Surrogate-model predictions

ML-estimated r²SCAN+rVV10 gives an InAs(100) (F-43m)/GaSb(100) (F-43m) junction a work of separation of 1.87 J/m². ML-estimated r²SCAN+rVV10 predicts that R-3m HgIn(10-14) on P-3m1 MgCl2(0001) (remark: this method failed a lab check: work of separation) has a work of separation of 0.22 J/m². ML-estimated r²SCAN+rVV10 gives a MgB<sub>2</sub>(10-11) (P6/mmm)/Ti(10-10) (P6<sub>3</sub>/mmc) junction a work of separation of 3.94 J/m². ML-estimated r²SCAN+rVV10 gives a Tb(0001) (P6<sub>3</sub>/mmc)/Pa(110) (I4/mmm) junction a work of separation of 3.07 J/m². ML-estimated r²SCAN+rVV10 predicts that a Mo<sub>2</sub>N(001) (I4<sub>1</sub>/amd)/RuAl(111) (Pm-3m) junction has a work of separation of 4.03 J/m². ML-estimated r²SCAN+rVV10 gives Ce(111) on LaOBr(001) (matlockite structure) (remark: this method failed a lab check: a work of adhesion's change between two substrates) a work of separation of 0.67 J/m². ML-estimated r²SCAN+rVV10 gives a LaCuOS(101) (P4/nmm)/6H SiC(10-10) junction a work of separation of 1.75 J/m². ML-estimated r²SCAN+rVV10 gives I4/mmm TiAl3(001) on P-3m1 CaI2(0001) (remark: this method failed a lab check: work of separation) a work of separation of 0.4 J/m². ML-estimated r²SCAN+rVV10 predicts that a Nb<sub>3</sub>B<sub>2</sub>(111) (P4/mbm)/ZrTe<sub>2</sub>(0001) (P-3m1) junction has a work of separation of 1.64 J/m². ML-estimated r²SCAN+rVV10 predicts that a TiO<sub>2</sub>(112) (I4<sub>1</sub>/amd)/Lu<sub>2</sub>WO<sub>6</sub>(100) (P2/c) junction has a work of separation of 1.64 J/m². ML-estimated r²SCAN+rVV10 gives a TeO<sub>2</sub>(101) (P4<sub>1</sub>2<sub>1</sub>2)/Ba<sub>3</sub>As<sub>2</sub>O<sub>8</sub>(0001) (R-3m) junction a work of separation of 0.55 J/m². ML-estimated r²SCAN+rVV10 gives a BaCu<sub>2</sub>O<sub>2</sub>(001) (I4<sub>1</sub>/amd)/SrSnO<sub>3</sub>(010) (Pnma) junction a work of separation of 2.65 J/m². ML-estimated r²SCAN+rVV10 predicts that Zr(0001) on a Si-terminated CoSi(111) (FeSi type) substrate (remark: this method has passed no lab check, and failed one on pairs that react) has a work of separation of 4.66 J/m². ML-estimated r²SCAN+rVV10 predicts that P-3m1 MgI2(0001) on P4/mbm KAlF4(001) has a work of separation of 0.11 J/m². ML-estimated r²SCAN+rVV10 gives Zn(0001) on an AlF<sub>3</sub>(10−10) (rhombohedral trifluoride type) substrate (remark: this method failed a lab check: a work of adhesion's change between two substrates) a work of separation of 0.2 J/m². ML-estimated r²SCAN+rVV10 gives a W(100) (Pm-3n)/Mo(100) (Im-3m) junction a work of separation of 5.84 J/m².